Crystal; Symmetry; Theory; Optical anisotropy Δn (589 nm)
Se14H17N5O; P-1; ML-r2SCAN+rVV10 shifted to the HSE06 gap; 0.59
SrP6N12H4; Fmm2; ML-r2SCAN shifted to the HSE06 gap; 0.0214
Cs2NaGaP2; Ibam; ML-r2SCAN+rVV10 shifted to the HSE06 gap; 0.229
C22H22CuS8O4; P-1; ML-r2SCAN+rVV10 shifted to the HSE06 gap; 0.69
KSiB3O7; Pna21; ML-r2SCAN shifted to the HSE06 gap; 0.0222
Y2SnBr8; P1; ML-r2SCAN shifted to the HSE06 gap; 0.098
AuTlBr2I2; C2/c; ML-r2SCAN+rVV10 shifted to the HSE06 gap; 0.98
TlMg2RbF12; Pma2; ML-r2SCAN shifted to the HSE06 gap; 0.088
AlS; P2/m; ML-r2SCAN+rVV10 shifted to the HSE06 gap; 0.179
Nb2Mg3O8; P2/m; ML-r2SCAN shifted to the HSE06 gap; 0.082
MoZnCl3F3; C2; ML-r2SCAN+U shifted to the HSE06 gap; 0.234
CoAgF4; Cmmm; ML-r2SCAN+U shifted to the HSE06 gap; 0.72
Si12H15Br7O2; P21/m; ML-r2SCAN+rVV10 shifted to the HSE06 gap; 0.121
MoRaO4; P21/m; ML-r2SCAN shifted to the HSE06 gap; 0.065
AlScSi2O7; C2; ML-r2SCAN shifted to the HSE06 gap; 0.044
C8H8FN3O5Ru; P-1; ML-r2SCAN+rVV10 shifted to the HSE06 gap; 0.32